Surrogate-model predictions

The 1NN complex of the C_O substitutional defect with Ca substituting for Hf in ferroelectric orthorhombic HfO2 was studied in ML-HSE06, where its binding energy (positive if they attract) (between neutral defects) equals 5.06 eV. Within ML-predicted r2SCAN, Fe_Sn bound to a nearest-neighbour Sn vacancy carrying total charge -5 in SnO2 [P42/mnm] (rutile) is found to have a migration barrier of 2.03 eV. Cu replacing a Si atom paired with a H_i interstitial in zircon (ZrSiO4) was studied in ML-predicted HSE06, where its binding energy associated with Cu_Si(-2) + H_i(+1) → Cu_Si–H_i(-1) equals 1.71 eV. Within ML-estimated HSE06, an interstitial Fe atom directly beside the Ca-on-Ga substitution in β-Ga2O3 (remark: shallow levels aren't counted) is found to have a CBM-referenced depth of ε(+1/0) of 1.62 eV. Within ML-HSE06, a complex of substitutional Ge on the C sublattice and a F_i interstitial in cubic diamond (C) (remark: shallow levels aren't counted) is found to have a thermodynamic 0/-1 level above the valence band of 0.68 eV. In migration by the vacancy mechanism in Mo [Im-3m] (bcc, on Mo's site, paired with a vacancy of Mo) was studied in ML-r2SCAN, where its migration barrier equals 1.71 eV. Within ML-predicted HSE06, substitutional Ba on the Al sublattice paired with a missing N atom in wurtzite AlN [P63mc] (remark: shallow levels aren't counted) is found to have a E(-1/-2) − E_VBM of 5.27 eV. The Ga_C substitutional defect adjacent to the Be-on-C substitution in 4H-SiC [P63mc] was studied in ML-predicted HSE06 (remark: shallow levels aren't counted), where its energy of the +1/0 transition above the valence band top equals 0.84 eV. Fe at an Al site paired with S replacing an O atom in theta-Al2O3 was studied in surrogate HSE06, where its binding energy in the neutral charge state equals 0.45 eV. Au substituting for Si directly beside Ag on the Si sublattice in silicon was studied in surrogate HSE06 (remark: shallow levels aren't counted), where its ε(-1/-2) − E_V equals 1.05 eV. Hf on Si's site next to a vacancy of N in Si2N2O [Cmc21] was studied in ML-estimated HSE06, where its binding energy associated with Hf_Si(-2) + v_N(-1) → Hf_Si–v_N(-3) equals 1.05 eV. One O atom in place of a host N atom and one Ta atom in place of a host B atom side by side in bulk hexagonal BN was studied in surrogate HSE06, where its binding energy of the neutral pair equals 2.81 eV. Within ML-HSE06, a vacancy on the Zr site beside Sc in place of one Zr atom in monoclinic ZrO2 is found to have a binding energy (positive if they attract) (between neutral defects) of -0.2 eV. Within ML-r2SCAN, Ca(Si) diffusing via V(Si) in NiSi2 [Fm-3m] (fluorite-type) is found to have a migration barrier of 2.02 eV. Within ML-HSE06, the nearest-neighbour pair of an empty P lattice site and Y on the In sublattice in zinc-blende InP is found to have a binding energy (positive if they attract) (between neutral defects) of 0.43 eV. Within ML-predicted HSE06, a nearest-neighbor pair of Na on the Ti site and Hf at a Ti site in anatase TiO2 is found to have a charge-neutral pair binding energy of 0 eV. Within surrogate HSE06, the Al_W-Sc_W pair in bulk 2H-WS2 is found to have a pair binding energy for a Fermi level at the valence band's top of 0.06 eV. The Ag_Ge-F_i pair in diamond-cubic Ge was studied in ML-HSE06, where its binding energy for E_F pinned at mid-gap equals 0.4 eV. Iodine migration by the vacancy mechanism in ZnS [F-43m] (zinc-blende, on S's site, paired with a vacancy of S, charge +1) was studied in ML-estimated r2SCAN, where its activation energy for migration equals 2.71 eV. Mn_Y with a neighbouring V_Y carrying total charge -3 in YOF [R-3m] (rhombohedral) was studied in surrogate HSE06, where its migration energy equals 2.77 eV. Within surrogate r2SCAN, F interstitial in the +1 charge state in Sc2O3 [Ia-3] (bixbyite) is found to have a rate-limiting migration barrier of 2.21 eV. Within surrogate HSE06, an interstitial H atom directly beside a single La atom replacing Ge in rutile GeO2 (remark: shallow levels aren't counted) is found to have a +2/+1 level, VBM-referenced of 0.19 eV. Within surrogate r2SCAN, Ar in interstitial configuration, q = 0 in ZnO (wurtzite) is found to have a kinetic barrier to long-range diffusion of 0.75 eV. A Li atom at an interstitial site beside a Fe atom occupying a Hf site in Hf0.5Zr0.5O2 in hafnia's polar orthorhombic form, with Hf and Zr in alternate (001) planes was studied in ML-HSE06 (remark: shallow levels aren't counted), where its transition level above valence band (+1/0) equals 0.9 eV.